Estimates for ideal, clean interfaces

At the ML-estimated r2SCAN+rVV10 level, WSi2(001) (I4/mmm) on a KBrO3(11-20) (R3m) substrate (remark: this method failed a lab check: work of separation) shows an ideal work of separation (W_sep) of 3.17 J/m2. At the ML-estimated r2SCAN+rVV10 level, WS2(0001) (P6_3/mmc) on an InBO3(10-11) (R-3c) substrate shows an ideal work of separation (W_sep) of 0.3 J/m2. At the ML-estimated r2SCAN+rVV10 level, PtIn2(110) (Fm-3m) on a MgSe(100) (Fm-3m) substrate (remark: this method failed a lab check: work of separation) shows an ideal work of separation (W_sep) of 0.56 J/m2. According to ML-estimated r2SCAN+rVV10, Ce(001) deposited on Ta2C(0001) (anti-CdI2 type) (remark: this method has passed no lab check, and failed one on pairs that react) has a separation work of 3.55 J/m2. At the ML-estimated r2SCAN+rVV10 level, Ba5Nb4O15(0001) (P-3m1) on a Ba5Ta4O15(0001) (P-3m1) substrate shows an ideal work of separation (W_sep) of 1.68 J/m2. At the ML-estimated r2SCAN+rVV10 level, MoSi2(101) (I4/mmm) on a ThOTe(001) (P4/nmm) substrate (remark: this method failed a lab check: work of separation) shows an ideal work of separation (W_sep) of 0.76 J/m2. According to ML-estimated r2SCAN+rVV10, Fm-3m Co(110) on I41md NbAs(103) has an ideal work of separation (W_sep) of 3.1 J/m2. According to ML-estimated r2SCAN+rVV10, TiAl3(112) (I4/mmm) on an Y2C(10-14) (R-3m) substrate has an ideal work of separation (W_sep) of 2.2 J/m2. At the ML-estimated r2SCAN+rVV10 level, Sn(100) (I4_1/amd) on a HgPo(110) (Fm-3m) substrate shows an ideal work of separation (W_sep) of 0.96 J/m2. At the ML-estimated r2SCAN+rVV10 level, Pm-3m TiIr3(100) on Fm-3m Pt(110) shows an ideal work of separation (W_sep) of 5.92 J/m2. At the ML-estimated r2SCAN+rVV10 level, Mo2C(101) (Pbcn) on a Mo(110) (Im-3m) substrate shows an ideal work of separation (W_sep) of 4.77 J/m2. According to ML-estimated r2SCAN+rVV10, P63/mmc Co(10-11) on Cmcm CaAg(001) has an ideal work of separation (W_sep) of 2.4 J/m2. According to ML-estimated r2SCAN+rVV10, Au(100) (Fm-3m) on a SrTl(110) (Pm-3m) substrate has an ideal work of separation (W_sep) of 2.3 J/m2. At the ML-estimated r2SCAN+rVV10 level, CuS(0001) (P6_3/mmc) on an OsP2(010) (Pnnm) substrate (remark: this method failed a lab check: work of separation) shows an ideal work of separation (W_sep) of 1.26 J/m2. At the ML-estimated r2SCAN+rVV10 level, ZrSi2(021) (Cmcm) on an YCu5(10-10) (P6/mmm) substrate shows an ideal work of separation (W_sep) of 2.72 J/m2. According to ML-estimated r2SCAN+rVV10, I4/mmm Gd2BiO2(001) on Fd-3m C(100) (remark: this method failed a lab check: work of separation) has an ideal work of separation (W_sep) of 3.8 J/m2. According to ML-estimated r2SCAN+rVV10, Fm-3m Al(100) on P-6m2 WN(10-12) has an ideal work of separation (W_sep) of 3.93 J/m2. At the ML-estimated r2SCAN+rVV10 level, Cu6Sn5(001) (C2/c) on a SrSiO3(100) (C2/c) substrate (remark: this method failed a lab check: work of separation) shows an ideal work of separation (W_sep) of 0.8 J/m2. At the ML-estimated r2SCAN+rVV10 level, P63/mmc Tl(0001) on P42/mmc PtS(100) (remark: this method failed a lab check: work of separation) shows an ideal work of separation (W_sep) of 1.74 J/m2. At the ML-estimated r2SCAN+rVV10 level, Pd3P2S8(0001) (P-3m1) on a Sc2O2S(0001) (P6_3/mmc) substrate shows an ideal work of separation (W_sep) of 0.16 J/m2. At the ML-estimated r2SCAN+rVV10 level, VN(100) (Fm-3m) on a TmMg(100) (Pm-3m) substrate shows an ideal work of separation (W_sep) of 2.6 J/m2. At the ML-estimated r2SCAN+rVV10 level, RbF(100) (Fm-3m) on a MgAl2O4(100) (Fd-3m) substrate shows an ideal work of separation (W_sep) of 1.29 J/m2. According to ML-estimated r2SCAN+rVV10, Co(10-11) (P6_3/mmc) on a ThGe(100) (Fm-3m) substrate has an ideal work of separation (W_sep) of 3.09 J/m2. At the ML-estimated r2SCAN+rVV10 level, Y(0001) on Y-ended YB2(0001) (aluminium diboride structure) (remark: this method has passed no lab check, and failed one on pairs that react) shows a separation work of 1.92 J/m2. According to ML-estimated r2SCAN+rVV10, Pm-3n Nb3Ge(100) on Pm-3m TbZn(110) has an ideal work of separation (W_sep) of 3.12 J/m2. At the ML-estimated r2SCAN+rVV10 level, ScB12(110) (Fm-3m) on a RuSi(110) (P2_13) substrate (remark: this method failed a lab check: work of separation) shows an ideal work of separation (W_sep) of 3.37 J/m2. At the ML-estimated r2SCAN+rVV10 level, TiN(001) deposited on Mo2N(100) (anti-anatase type) (remark: this method has passed no lab check, and failed one on pairs that react) shows a separation work of 3.54 J/m2. At the ML-estimated r2SCAN+rVV10 level, TiAlN2(001) (P4/mmm) [rock salt (100)] on a SnF3(100) (Fm-3m) substrate (remark: this method failed a lab check: work of separation) shows an ideal work of separation (W_sep) of 1.87 J/m2. According to ML-estimated r2SCAN+rVV10, Rh(110) (Fm-3m) on a K(100) (Im-3m) substrate has an ideal work of separation (W_sep) of 1.56 J/m2. According to ML-estimated r2SCAN+rVV10, CuZn(110) deposited on Ta2O5(110) (B-type pentoxide type) (remark: this method failed a lab check: a work of adhesion's change between two substrates) has a separation work of 0.93 J/m2. At the ML-estimated r2SCAN+rVV10 level, SrSe(100) (Fm-3m) on a Te(10-10) (P3_121) substrate shows an ideal work of separation (W_sep) of 0.35 J/m2. According to ML-estimated r2SCAN+rVV10, CoGa3(111) (P4_2/mnm) on an InAs(111)A (F-43m) substrate (remark: this method failed a lab check: work of separation) has an ideal work of separation (W_sep) of 1.68 J/m2.